# ML estimates (not simulated directly)

ML-r2SCAN run on amorphous SiO2/HfO2 with an oxide layer of 75% Ta and 25% Ag (remark: a learned potential made the glass; this method failed a lab check; the HfO2 is largely crystalline) finished: threshold voltage shift ΔVth = -0.50 V
ML-r2SCAN run on amorphous SiO2/HfO2 stack with an oxide layer whose cations are 75% gadolinium and 25% lead (remark: a learned potential made the glass; this method failed a lab check; the HfO2 is largely crystalline) finished: threshold voltage shift ΔVth = -0.59 V
ML-r2SCAN run on amorphous SiO2/HfO2 stack with an oxide layer whose cations are 75% uranium and 25% vanadium (remark: a learned potential made the glass; this method failed a lab check; the HfO2 is largely crystalline) finished: threshold voltage shift ΔVth = -0.25 V
ML-r2SCAN run on amorphous SiO2/HfO2 stack with an oxide layer whose cations are 50% gallium and 50% uranium (remark: a learned potential made the glass; this method failed a lab check; the HfO2 is largely crystalline) finished: threshold voltage shift ΔVth = -0.03 V
ML-r2SCAN run on amorphous SiO2/HfO2 stack with an oxide layer whose cations are 50% silver and 50% yttrium (remark: a learned potential made the glass; this method failed a lab check; the HfO2 is largely crystalline) finished: threshold voltage shift ΔVth = -0.86 V
ML-r2SCAN run on amorphous SiO2/HfO2 with an oxide layer of 75% B and 25% Mo (remark: a learned potential made the glass; this method failed a lab check; the HfO2 is largely crystalline) finished: threshold voltage shift ΔVth = -0.20 V
ML-r2SCAN run on a-SiO2/CeO_x/a-HfO2 (3.6×10¹⁴ Ce atoms/cm² in the interlayer) (remark: a learned potential made the glass; this method failed a lab check; the HfO2 is largely crystalline) finished: threshold voltage shift ΔVth = -0.49 V
ML-r2SCAN run on amorphous SiO2/HfO2 stack with an oxide layer whose cations are 50% calcium and 50% molybdenum (remark: a learned potential made the glass; this method failed a lab check; the HfO2 is largely crystalline) finished: threshold voltage shift ΔVth = -0.52 V
ML-r2SCAN run on amorphous SiO2/HfO2 with an oxide layer of 75% Tb and 25% Ho (remark: a learned potential made the glass; this method failed a lab check; the HfO2 is largely crystalline) finished: threshold voltage shift ΔVth = -0.40 V
ML-r2SCAN run on amorphous SiO2/HfO2 stack with an oxide layer whose cations are 75% zirconium and 25% barium (remark: a learned potential made the glass; this method failed a lab check; the HfO2 is largely crystalline) finished: threshold voltage shift ΔVth = -0.53 V
ML-r2SCAN run on amorphous SiO2/HfO2 stack with an oxide layer whose cations are 75% indium and 25% beryllium (remark: a learned potential made the glass; this method failed a lab check; the HfO2 is largely crystalline) finished: threshold voltage shift ΔVth = -0.11 V
ML-r2SCAN run on amorphous SiO2/HfO2 stack with an oxide layer whose cations are 50% bismuth and 50% phosphorus (remark: a learned potential made the glass; this method failed a lab check; the HfO2 is largely crystalline) finished: threshold voltage shift ΔVth = -0.68 V
ML-r2SCAN run on amorphous SiO2/HfO2 stack with an oxide layer whose cations are 75% silver and 25% scandium (remark: a learned potential made the glass; this method failed a lab check; the HfO2 is largely crystalline) finished: threshold voltage shift ΔVth = -0.85 V
ML-r2SCAN run on amorphous SiO2/HfO2 with an oxide layer of 75% Nd and 25% B (remark: a learned potential made the glass; this method failed a lab check; the HfO2 is largely crystalline) finished: threshold voltage shift ΔVth = -0.48 V
ML-r2SCAN run on amorphous SiO2/HfO2 stack with an oxide layer whose cations are 50% actinium and 50% aluminum (remark: a learned potential made the glass; this method failed a lab check; the HfO2 is largely crystalline) finished: threshold voltage shift ΔVth = -0.34 V
ML-r2SCAN run on a-SiO2/a-HfO2 (oxide layer: 50% Ag + 50% Ta, 3.6×10¹⁴ cations/cm²) (remark: a learned potential made the glass; this method failed a lab check; the HfO2 is largely crystalline) finished: threshold voltage shift ΔVth = -0.67 V